{"compound": "hexagonal YSi2(10-11) on top of rhombohedral Sb2Te2Se(0001)", "method": "ML-r²SCAN+rVV10 with HSE06 band edges", "remark": "this method failed a lab check", "barrier height Φ_Bn [eV]": -0.34}
{"compound": "CuAu-I-type MnPt(101) on top of rhombohedral Bi2Te2S(0001)", "method": "ML-r²SCAN+rVV10 with HSE06 band edges", "remark": "this method failed a lab check", "barrier height Φ_Bn [eV]": -0.81}
{"compound": "orthorhombic Mo2C(010) on top of orthorhombic MgSiN2(010)", "method": "ML-r²SCAN+rVV10 with HSE06 band edges", "remark": "this method failed a lab check", "barrier height Φ_Bn [eV]": 2.59}
{"compound": "hexagonal Ti(0001) on top of monoclinic Ta2O5(100)", "method": "ML-r²SCAN+rVV10 with HSE06 band edges", "remark": "this method failed a lab check", "barrier height Φ_Bn [eV]": 0.46}
{"compound": "cubic ScS(100) on top of monoclinic Y2Si2O7(110)", "method": "ML-r²SCAN+rVV10 with HSE06 band edges", "remark": "this method failed a lab check", "barrier height Φ_Bn [eV]": 1.27}
{"compound": "P6/mmm BaAg5(11-21) on R-3m KPrO2(10-14)", "method": "ML-r²SCAN+rVV10 with HSE06 band edges", "remark": "this method failed a lab check; 4f levels left out", "barrier height Φ_Bn [eV]": 1.94}
{"compound": "P21/c MoO2(100) on R-3c Fe2O3(0001)", "method": "ML-r²SCAN+rVV10 with HSE06 band edges", "remark": "this method failed a lab check", "barrier height Φ_Bn [eV]": 1.29}
{"compound": "cubic Ir(111) on top of cubic Li2Te(110)", "method": "ML-r²SCAN+rVV10 with HSE06 band edges", "remark": "this method failed a lab check", "barrier height Φ_Bn [eV]": 1.08}
{"compound": "D0a Cu3Al(001) on top of cubic KCl(100)", "method": "ML-r²SCAN+rVV10 with HSE06 band edges", "remark": "this method failed a lab check", "barrier height Φ_Bn [eV]": 2.82}
{"compound": "I4/mmm Hf3Te2(001) on Ibam Ba2ZnBi2(010)", "method": "ML-r²SCAN+rVV10 with HSE06 band edges", "remark": "this method failed a lab check", "barrier height Φ_Bn [eV]": 0.42}
{"compound": "P42/mnm RuO2(110) on P42/mnm TiO2(100)", "method": "ML-r²SCAN+rVV10 with HSE06 band edges", "remark": "this method failed a lab check", "barrier height Φ_Bn [eV]": 1.48}
{"compound": "orthorhombic Ir2Si(010) on top of monoclinic Mg3P2O8(011)", "method": "ML-r²SCAN+rVV10 with HSE06 band edges", "remark": "this method failed a lab check", "barrier height Φ_Bn [eV]": 3.31}
{"compound": "P-31m Ta2N(11-2-1) on P63mc BeO(10-10)", "method": "ML-r²SCAN+rVV10 with HSE06 band edges", "remark": "this method failed a lab check", "barrier height Φ_Bn [eV]": 4.91}
{"compound": "body-centered cubic K(100) on top of orthorhombic LaGaO3(001)", "method": "ML-r²SCAN+rVV10 with HSE06 band edges", "remark": "this method failed a lab check", "barrier height Φ_Bn [eV]": 1.19}
{"compound": "α-Ti3SiC2(10-12) on top of rhombohedral B(11-20)", "method": "ML-r²SCAN+rVV10 with HSE06 band edges", "remark": "this method failed a lab check", "barrier height Φ_Bn [eV]": 1.74}
{"compound": "fcc Cu(100) on top of orthorhombic Sr2Ge(100)", "method": "ML-r²SCAN+rVV10 with HSE06 band edges", "remark": "this method failed a lab check", "barrier height Φ_Bn [eV]": 0.22}